According to ML-r2SCAN meta-GGA, La3Hf4Zr3Ni2 [P4/mmm] has an ε_2 at 1.25 eV excluding the intraband (Drude) term of 39.5.

According to ML-r2SCAN meta-GGA, Ga4Sr3 [I4/mmm, #139] has an ε_2 at 1.25 eV excluding the intraband (Drude) term of 19.1.

According to ML-r2SCAN meta-GGA, SnZr2GeSe2 [Amm2, #38] has an ε_2 at 1.25 eV excluding the intraband (Drude) term of 15.0.

According to ML-r2SCAN meta-GGA, Rh4MgLa2As3 [P-4m2, #115] has an ε_2 at 1.25 eV excluding the intraband (Drude) term of 21.6.

At the ML-r2SCAN meta-GGA level, In5CuLa [P4/mmm, #123] shows an ε_2 at 1.25 eV excluding the intraband (Drude) term of 37.1.

At the ML-r2SCAN meta-GGA level, Ti4AgSe8 [Amm2, #38] shows an ε_2 at 1.25 eV excluding the intraband (Drude) term of 13.3.

According to ML-r2SCAN meta-GGA, Pt2PdIn3Mg6 [P4/mmm, #123] has an ε_2 at 1.25 eV excluding the intraband (Drude) term of 34.2.

According to ML-r²SCAN+rVV10, Bi2AgBa2 [C2/m, #12] has an ε_2 at 1.25 eV excluding the intraband (Drude) term of 9.3.

According to ML-r2SCAN meta-GGA, Al9Pd3Sr2 [C2/c, #15] has an ε_2 at 1.25 eV excluding the intraband (Drude) term of 26.5.

According to ML-r2SCAN meta-GGA, LaYPaP2 [Pmmm] has an ε_2 at 1.25 eV excluding the intraband (Drude) term of 17.0.

According to ML-r2SCAN meta-GGA, GaAg5Li2 [Pbam, #55] has an ε_2 at 1.25 eV excluding the intraband (Drude) term of 20.0.

At the ML-r²SCAN+rVV10 level, La8SiBi3Te4 [R-3m, #166] shows an ε_2 at 1.25 eV excluding the intraband (Drude) term of 2.03.

At the ML-r2SCAN meta-GGA level, Au12Ag2In3Mg6Y2 [P-3, #147] shows an ε_2 at 1.25 eV excluding the intraband (Drude) term of 36.8.

According to ML-r²SCAN+rVV10, Sn6La4Sr2Te9Se [Imm2, #44] has an ε_2 at 1.25 eV excluding the intraband (Drude) term of 11.0.

According to ML-r2SCAN meta-GGA, In4PdSr [Pmma, #51] has an ε_2 at 1.25 eV excluding the intraband (Drude) term of 46.8.

According to ML-r2SCAN meta-GGA, V6MnRu [Amm2] has an ε_2 at 1.25 eV excluding the intraband (Drude) term of 39.6.